Estimates, from a fitted model

Columns: ML-estimated formation enthalpy [eV/at.]; ML-estimated average atomic volume [Å³]
U0.82Ti2.18O6 is -3.4 11.96
Th₂Al₆Cd₃O₁₆ is -3.1 11.61
PuBrN is -1.8 21.1
tetragonal Th₃Si (I4/mcm, #140) is -0.49 28.2
LiUO₃ is -3.2 12.62
PuAsO₄ is -2.5 13.64
UV₂ is -0.01 17.01
NpH₂O₆ is -1.4 12.57
UWO₆ is -2.7 16.19
Th₀.₅₅Ce₀.₄₅O₂ is -4.0 13.96
PuSe2 is -1.6 23.3
CsUO₂ is -2.8 20.6
Ag₃NaTh₂O₆ is -2.3 16.43
Ac2PH2I is -1.3 24.4
PaF₄ is -4.0 14.21
PaIn₄ is -0.24 24.9
ThTa₃ is 0.01 21.5
NpFe is -0.07 17.00
CsNpO₃ is -3.0 17.25
LiAc₃Ta₃Cl₃O₁₁ is -3.3 15.79
U₀.₃₃Ti₂.₆₇O₆ is -3.3 11.09
PaF₅ is -3.9 15.37
ThW3 is 0.06 19.27
ThSi₃ is -0.49 18.57